Machine-learning estimates, not calculations

Compound  Symmetry  Case  Method  Result
hexagonal La2O3  P-3m1, no. 164  C–Mg defect pair (C_{La}–Mg_{La})  ML-predicted DFT-HSE06  association energy ((C_{La}–Mg_{La})⁰ formed from C_{La}⁺ + Mg_{La}⁻, energy released on pairing) 0.58 eV
wurtzite ZnO  P63mc  Mn on Zn's site next to Zr on Zn's site  ML-predicted DFT-HSE06  association energy (E_F at the CBM, energy released on pairing) 0.2 eV
InGaZnO4  P2/m  Fe on Ga's site next to Mn on Zn's site, an ordered alloy  ML-predicted DFT-HSE06  association energy (E_F at midgap, energy released on pairing) 0.11 eV
monoclinic HfO2  P21/c, no. 14  In–Na defect pair (In_{Hf}–Na_{Hf})  surrogate DFT-HSE06  association energy ((In_{Hf}–Na_{Hf})⁺ formed from In_{Hf}⁰ + Na_{Hf}⁺, energy released on pairing) 0.63 eV
antiferrodistortive O3SrTi  -  Be–Zn defect pair (Be_{Ti}–Zn_{Ti})  ML-DFT-HSE06  association energy (E_F at midgap, energy released on pairing) -0.16 eV
aluminum nitride AlN  -  C–Na defect pair (C_{N}–Na_{Al})  ML-DFT-HSE06  association energy ((C_{N}–Na_{Al})⁵⁺ formed from C_{N}⁴⁺ + Na_{Al}⁺, energy released on pairing) 5.07 eV
alpha-OSn  -  N–Si defect pair (N_{O}–Si_{Sn})  ML-estimated DFT-HSE06  association energy (E_F at the VBM, energy released on pairing) 0.49 eV
magnesium oxide MgO  -  As–Ga defect pair (As_{Mg}–Ga_{Mg})  ML-DFT-HSE06  association energy ((As_{Mg}–Ga_{Mg})⁻ formed from As_{Mg}⁻ + Ga_{Mg}⁰, energy released on pairing) 1.01 eV
gallium nitride GaN  -  P–Ni defect pair (P_{N}–Ni_{i})  ML-estimated DFT-HSE06  association energy ((P_{N}–Ni_{i})²⁺ formed from P_{N}⁰ + Ni_{i}²⁺, energy released on pairing) 0.34 eV
beta-Ga2O3  C2/m, no. 12  Cr–F defect pair (Cr_{i}–F_{i})  surrogate DFT-HSE06  association energy ((Cr_{i}–F_{i})⁰ formed from Cr_{i}⁺ + F_{i}⁻, energy released on pairing) 0.75 eV
zinc-blende CSi  -  Be–Li defect pair (Be_{Si}–Li_{i})  ML-DFT-HSE06  association energy (neutral pair from neutral constituents, energy released on pairing) 2.98 eV
cubic O3Y2  Ia-3, no. 206  Cl–Fe defect pair (Cl_{O}–Fe_{i})  estimated DFT-HSE06  association energy ((Cl_{O}–Fe_{i})⁺ formed from Cl_{O}⁺ + Fe_{i}⁰, energy released on pairing) 0.27 eV
α-Al2O3  R-3c, no. 167  Li–Sc defect pair (Li_{Al}–Sc_{Al})  surrogate DFT-HSE06  association energy ((Li_{Al}–Sc_{Al})⁻ formed from Li_{Al}⁻ + Sc_{Al}⁰, energy released on pairing) 0.36 eV
alpha-quartz O2Si  -  Fe–F defect pair (Fe_{Si}–F_{i})  ML-DFT-HSE06  association energy ((Fe_{Si}–F_{i})²⁻ formed from Fe_{Si}⁻ + F_{i}⁻, energy released on pairing) -0.86 eV
α-quartz GeO2  -  Mg–K defect pair (Mg_{Ge}–K_{i})  ML-DFT-HSE06  association energy (neutral pair from neutral constituents, energy released on pairing) 4.53 eV
beta-N4Si3  P63/m, no. 176  Hf–Se defect pair (Hf_{Si}–Se_{N})  surrogate DFT-HSE06  association energy (E_F at the CBM, energy released on pairing) 0.16 eV